# Output of a DFT surrogate for known or invented materials (not first-principles results)

* Cs₄TeCl₂ (space group Cmmm): ML-r2SCAN+rVV10 electron effective mass 0.42 m₀
* NaGe₂N₃ (space group Cmc2₁): ML-r2SCAN+rVV10 electron effective mass 0.275 m₀
* C₁₀H₈O₄Cl₄ (space group P1̄): ML-r2SCAN+rVV10 electron effective mass 4.5 m₀
* MgZnBeS3 (space group P21): ML-r2SCAN+rVV10 electron effective mass 0.38 m₀
* OsS₆As₄I₈Cl₄ (space group P1̄): ML-r2SCAN+rVV10 electron effective mass 5.5 m₀
* CsNaAgCl3 (space group P21/m): ML-r2SCAN+rVV10 electron effective mass 0.55 m₀
* GaZn₆Al₂Na₃Te₁₂ (space group I4̄): ML-HSE06 with spin-orbit coupling where it matters, over all directions electron effective mass 0.197 m₀
* ScCuSrTe₂S (space group Cmcm): ML-DFT-r2SCAN electron effective mass 0.56 m₀
* Na2CeYSe4 (space group P2/m): ML-r2SCAN+rVV10 electron effective mass 1.14 m₀
* RhAlSe₃ (space group P2₁/m): ML-r2SCAN+rVV10 electron effective mass 0.86 m₀
* Ni₂LuO₅ (space group Pbam): ML-r2SCAN+U electron effective mass 2.49 m₀
* VScO₃ (space group Imma): ML-r2SCAN+U electron effective mass 3.6 m₀
* MnMgI₄ (space group R3̄m): ML-r2SCAN+U+rVV10 electron effective mass 1.18 m₀
* Al₂CeAg₂O₆ (space group R3̄m): ML-r2SCAN+U electron effective mass 18.9 m₀
* Zn₆Mg₃Rb₂Cs₄F₂₄ (space group C2/m): ML-DFT-r2SCAN electron effective mass 0.52 m₀
* Y₂Te₃ (space group C2/c): ML-r2SCAN+rVV10 electron effective mass 0.41 m₀